Calculated results with some random noise added

compound  space group  case  functional  remark  result
ZnSe  -  interstitial Pt diffusion, neutral charge state  approximate HSE06  -  migration barrier (in all three dimensions) 0.97 eV
AlAs  -  V_Al-mediated Zn_Al diffusion, 4- charge state  approximate HSE06  The guest and the vacancy have formal charges of one sign, so they may repel, and be kept together only by the definition  migration barrier (in all three dimensions) 0.84 eV
GaSb  -  V_Ga-mediated Sc_Ga diffusion, 3- charge state  approximate HSE06  -  migration barrier (in all three dimensions) 2.3 eV
bcc Ta  #229  V_Ta-mediated Si_Ta diffusion  approximate r²SCAN  -  migration barrier (in all three dimensions) 0.75 eV
Ge  -  interstitial Ar diffusion, neutral charge state  approximate r²SCAN  -  migration barrier (in all three dimensions) 1.56 eV
ordered zinc blende Si0.5Ge0.5  #216  interstitial Ta diffusion, 1+ charge state, unpaired electrons: 2  approximate r²SCAN  -  migration barrier (in all three dimensions) 2.04 eV
BN  P63/mmc  Br migration by the interstitial mechanism, hexagonal, charge +1  approximate r²SCAN  -  migration barrier (within the (0 0 1) plane) 0.06 eV
Y2O3  Ia-3  Pt migration by the interstitial mechanism, bixbyite, charge 0  approximate r²SCAN  -  migration barrier (in all three dimensions) 1.44 eV
diamond-cubic C  #227  interstitial N diffusion, neutral charge state, unpaired electrons: 1  approximate r²SCAN  -  migration barrier (in all three dimensions) 1.73 eV
BAs  F-43m  N migration by the interstitial mechanism, zinc-blende, charge +1  approximate HSE06  -  migration barrier (in all three dimensions) 1.78 eV
bulk 2H-WSe2  #194  interstitial Ge diffusion, neutral charge state, unpaired electrons: 2  approximate r²SCAN  r2SCAN's barrier changed by -0.14 eV from the smaller supercell to the larger, so it may not be converged in the cell's size; If the spin changes on the way, to 0 unpaired electrons, the barrier in r2SCAN could be as low as 0.63 eV; If the spin changes on the way, to 0 unpaired electrons, the barrier in HSE06 could be as low as 0.56 eV  migration barrier (within the (0 0 1) plane) 0.92 eV
β-Si3N4  #176  interstitial Mn diffusion, neutral charge state, unpaired electrons: 3  approximate r²SCAN  -  migration barrier (along [0 0 1]) 0.46 eV
anatase TiO2  #141  interstitial Li diffusion, 1+ charge state  approximate r²SCAN  -  migration barrier (in all three dimensions) 0.52 eV
rutile GeO2  #136  V_Ge-mediated Sc_Ge diffusion, 5- charge state  approximate r²SCAN  The guest and the vacancy have formal charges of one sign, so they may repel, and be kept together only by the definition  migration barrier (along [0 0 1]) 2.97 eV
corundum Al2O3  #167  interstitial Mo diffusion, 2+ charge state, unpaired electrons: 2  approximate r²SCAN  1 of the search's elastic bands or relaxations gave no result, which could hide a lower path  migration barrier (along [0 0 1]) 3.44 eV
GaN  P63mc  Ru migration by the interstitial mechanism, wurtzite, charge +2  approximate r²SCAN  At the highest saddle the closed shell isn't the lowest electronic state; If the spin changes on the way, to 2 unpaired electrons, the barrier in r2SCAN could be as low as 2.25 eV; If the spin changes on the way, to 2 unpaired electrons, the barrier in HSE06 could be as low as 2.46 eV  migration barrier (within the (0 0 1) plane) 2.51 eV
In2O3  Ia-3  Ti migration by the interstitial mechanism, bixbyite, charge +4  approximate r²SCAN  In r2SCAN a form with the displaced host atom further from the guest, or the host further rearranged, lies up to 0.2 eV below the lowest compact form  migration barrier (in all three dimensions) 1.12 eV
tetragonal SnO  #129  interstitial Mg diffusion, 2+ charge state  approximate HSE06  r2SCAN's barrier changed by +0.50 eV from the smaller supercell to the larger, so it may not be converged in the cell's size  migration barrier (in all three dimensions) 1.4 eV
HfSiO4  I41/amd  Mn migration by the interstitial mechanism, zircon-type, charge +3, unpaired electrons: 4  approximate HSE06  -  migration barrier (along [0 0 1]) 0.94 eV
bulk 2H-WS2  #194  interstitial Mo diffusion, 1+ charge state, unpaired electrons: 5  approximate r²SCAN  r2SCAN's barrier changed by -0.10 eV from the smaller supercell to the larger, so it may not be converged in the cell's size  migration barrier (within the (0 0 1) plane) 0.96 eV
ordered crystalline InGaZnO4  #10  interstitial Ag diffusion, 2+ charge state, unpaired electrons: 1  approximate r²SCAN  In r2SCAN a form with the displaced host atom further from the guest, or the host further rearranged, lies up to 0.2 eV below the lowest compact form  migration barrier (along [0 1 0]) 0.21 eV
rock salt TiC  #225  V_Ti-mediated Zn_Ti diffusion  approximate r²SCAN  The search reached its limit of time before it had tried every likely hop, so a lower path is likelier than usual; The C atoms round a vacancy of Ti can bond to each other in many ways, of which a search meets only some  migration barrier (in all three dimensions) 5.69 eV